A fitted model's guesses for possibly hypothetical materials:

With ML-r2SCAN+U+rVV10, we obtain for PuGeCl5 (P21/m) a formation energy with SOC of -1.78 eV atom⁻¹.
Calculations on MgNiCr₂O₈ (#166) (at T = 300 K) with ML-r2SCAN+U yield a median group velocity of heat-carrying phonons of 3.13 km s⁻¹.
With ML-r2SCAN+rVV10, we obtain for Ba4Sc2CuAu2 (C2/m) an electronic density of states at the Fermi level N(EF) of 0.91 per eV per atom.
Calculations on Ba₃Rh₂Ge₄ (#12) with ML-DFT (r2SCAN) yield an Im ε_inter at ħω = 1.25 eV of 17.7.
With ML-r2SCAN+rVV10, we obtain for Yb₃Ag₅AsS₁₁ (#12) a ρ_calc of 6.21 g/cm^3.
Calculations on ZnMnZr2O6 (R3) with ML-DFT (r2SCAN) yield a magnetization of 0.001 T.
Calculations on C₂₆H₁₆Cu₈O₄ (#2) with ML-r2SCAN+rVV10 yield an electron DOS effective mass of 4.3 mₑ.
Calculations on H at an interstitial site in Sr₄SnAs₄ (#218) (at the chemical potential limit most favorable to the defect) with ML-r2SCAN with HSE06 band edges (remark: further charges may be stable) yield a defect formation energy of the +1 charge state for EF at the valence band edge of 0.40 eV.
Calculations on a (001)-oriented surface of BaAg₂SiS₄ (#23) with ML-DFT (r2SCAN) yield an isotropic part of the surface stress tensor (positive for tension) of 0.97 N/m.
Calculations on Al₃FeCo₄Cu₃Ni₆ (#12) with ML-DFT (r2SCAN) yield an Im ε_inter at ħω = 0.5 eV of 74.
Calculations on amorphous Se80Al20 oxide with ML-r2SCAN+rVV10 (remark: a learned potential made the glass) yield a mean coordination of the cations of 4.15.
Calculations on CaPt₆B₂ (#191) with ML-DFT (r2SCAN) yield an ωp,min of 5.09 eV.
Calculations on Sc6UO12 (Pm) (at 300 K) with ML-DFT (r2SCAN) yield a coherence contribution to lattice thermal conductivity in percent of 15.9.
Calculations on Zn₃Te₂Se (#9) with ML-r2SCAN+rVV10 and r2SCAN yield an effective g33 along the optimum direction of 5 mV m/N.
With ML-r2SCAN+rVV10 shifted to the HSE06 gap, we obtain for TlErPt₂Se₆ (#4) an absorption coefficient at 589 nm from direct transitions of 20.2 per μm.
With ML-DFT (r2SCAN), we obtain for Nb₂CoRh (#123) a second-order elastic constant C66 of 72.4 GPa.